# Predictions of a model fitted to DFT for materials that may not exist

Crystal	Theory	Remark	Barrier height Φ_Bn [eV]
interface between Ni4B3 and InAs(001)	ML-r2SCAN with HSE06 band edges	this method failed a lab check	-0.36